{"formula": "Cs5PS4Cl2", "sg": "#38", "xc": "ML-r²SCAN+rVV10", "m_e* [mₑ]": 1.22}
{"formula": "Fm-3m Ag(111) on Pm-3m Ca3BiN(110)", "xc": "ML-r²SCAN+rVV10", "remark": "this method failed a lab check", "separation work [J/m2]": 0.93}